Predictions of a model fitted to DFT for known or invented materials (not first-principles results)

Calculations on tetragonal Ba$_2$ZrTe$_2$S$_2$ (114) (I4/mmm) (from the bulk band edges) with ML-r²SCAN+rVV10 yield an ionization potential (IP) of 4.77 eV.

Calculations on tetragonal ordered Al$_2$Se$_{1.8}$S$_{1.2}$ (I-4) with ML-r²SCAN+rVV10 yield an estimated band gap of 2.83 eV.

Calculations on the (210) surface of LiRuAl2 (Fm-3m) with ML-DFT (PBEsol) yield a surface energy per unit area of 1.69 J m⁻².

With ML-DFT (r2SCAN), we obtain for NbSi2 on Cd2SeTe(001) an interfacial energy γ of 1.44 J m⁻².

Calculations on Ga–As–Se glass (5 at.% Ga, 19 at.% As and 76 at.% Se) with ML-DFT (r2SCAN) (remark: a learned potential made the glass) yield an ε(0) of 10.4.

Calculations on CsK2AuO2 (Pnma) with ML-DFT (r2SCAN) yield an enthalpy of formation of -1.16 eV per atom.

With ML-r²SCAN+rVV10, we obtain for Si–As–Te glass (20 at.% Si, 17 at.% As and 63 at.% Te) (remark: a learned potential made the glass) a mass density ρ$_m$ of 4.78 g/cm^3.

With ML-DFT (r2SCAN), we obtain for rhombohedral La$_2$Ni$_{11}$Zn$_6$ (R-3m) an estimated band gap of 0.00 eV.

With ML-r²SCAN+rVV10, we obtain for rhombohedral H$_{13}$C$_{14}$N$_6$O$_{10}$ (R-3m) an enthalpy of formation of -0.34 eV per atom.

Calculations on rhombohedral Fe$_7$O$_9$F$_3$ (R3) with ML-r²SCAN+U yield an enthalpy of formation of -1.84 eV per atom.

With ML-r²SCAN with HSE06 band edges, we obtain for a Cu vacancy defect (Vac$_{Cu}$) in tetragonal CuCsS$_2$ (I-42d) (remark: further charges may be stable) an acceptor level (−/0) above E$_v$ of 0.51 eV.

Calculations on a film of crystalline CuRh on a-Al$_2$O$_3$, with 4.5 O/nm² at the interface with ML-DFT (r2SCAN) (remark: a learned potential made the glass) yield a work per unit area to separate the interface without relaxation of 1.71 J m⁻².